Crystal; Space group; Method; E(VB) − E(VB−1) [eV]
Rb₂PbTa₂O₇; Imm2; ML-r2SCAN; 0.189
Rb₄ZnGe₂O₇; P-1; ML-r2SCAN; 0.009
Fr₂TlIn₃F₁₂; R-3m; ML-r2SCAN; 1.532
Cs₁₆TlBi₅Te₄; P-1; ML-r2SCAN+rVV10; 0.010
Ge₁₆H₁₂Ca₃N₂O₁₆; P-1; ML-r2SCAN+rVV10; 0.038
Ni₂SnPbBr₄F₄; C2/m; ML-r2SCAN+rVV10; 0.310
FrRbTl₂Cl₈; I-4; ML-r2SCAN+rVV10; 0.000
Cs2TeSe3; P-3; ML-r2SCAN+rVV10; 0.005